Crystal & Functional & Remark & Elastic modulus [GPa] \\
\hline
a-Cu$_{55}$H$_{36}$N$_{9}$ (2.156 g/cc) & ML-r2SCAN+rVV10 & a learned potential made the glass & 93 \\
amorphous SiO$_{2}$/Ga$_{2}$O$_{3}$-doped HfO$_{2}$ (6.1 mol% SiO$_{2}$ and 1 mol% Ga$_{2}$O$_{3}$) & ML-r2SCAN+rVV10 & a learned potential made the glass & 146 \\
amorphous As10Ga18Se72 & ML-r2SCAN+rVV10 & a learned potential made the glass & 19.3 \\
amorphous Ni77H11Si12 at 1.685 g/cm³ & ML-r2SCAN+rVV10 & a learned potential made the glass & 107 \\
a-Se$_{35}$Ge$_{26}$In$_{22}$Sb$_{17}$ & ML-r2SCAN+rVV10 & a learned potential made the glass & 37.9 \\
a-H$_{61}$Zr$_{39}$ (1.579 g/cc) & ML-r2SCAN+rVV10 & a learned potential made the glass & 87 \\
amorphous Ge20Se52Te28 & ML-r2SCAN+rVV10 & a learned potential made the glass & 15.5 \\
amorphous Lu$_{2}$O$_{3}$/La$_{2}$O$_{3}$-doped Sc$_{2}$O$_{3}$ (15 mol% Lu$_{2}$O$_{3}$ and 5 mol% La$_{2}$O$_{3}$) & ML-r2SCAN+rVV10 & a learned potential made the glass & 131 \\
amorphous Ir91Al5W4 & ML-DFT (r2SCAN) & a learned potential made the glass; the modulus is about 15% above a fully relaxed glass's & 184 \\
a-In$_{2}$O$_{3}$-Sc$_{2}$O$_{3}$-Ga$_{2}$O$_{3}$ (38 mol% Sc$_{2}$O$_{3}$ and 15 mol% Ga$_{2}$O$_{3}$, balance In$_{2}$O$_{3}$) & ML-r2SCAN+rVV10 & a learned potential made the glass & 118 \\
a-WO$_{3}$-P$_{2}$O$_{5}$-TiO$_{2}$ (molar ratio 79.3:11.7:8.9) & ML-r2SCAN+rVV10 & a learned potential made the glass & 40.6 \\
a-As$_{40}$B$_{24}$Te$_{19}$Se$_{17}$ & ML-r2SCAN+rVV10 & a learned potential made the glass & 28.8 \\
a-Sr–Si–O–N (31.9 at.% Sr, 15 at.% Si, 35.6 at.% O and 17.5 at.% N) & ML-r2SCAN+rVV10 & a learned potential made the glass & 70 \\
a-As$_{51}$Se$_{44}$Sb$_{5}$ & ML-r2SCAN+rVV10 & a learned potential made the glass & 17.5 \\
a-Ga$_{45}$Se$_{33}$P$_{22}$ & ML-r2SCAN+rVV10 & a learned potential made the glass & 60 \\
a-Co$_{64}$B$_{24}$W$_{10}$Ta$_{2}$ & ML-DFT (r2SCAN) & a learned potential made the glass; the modulus is about 15% above a fully relaxed glass's & 207 \\